# Predictions of a model fitted to DFT for possibly hypothetical materials

compound & method & remark & Schottky barrier Φ$_n$ [eV] \\
\hline
MoTe$_2$ monolayer supported on Rh(110) & ML-r2SCAN+rVV10 with HSE06 band edges & this method failed a lab check & 0.76 \\
monolayer WSi2N4 on In(001) & ML-r2SCAN+rVV10 with HSE06 band edges & this method failed a lab check & 0.88 \\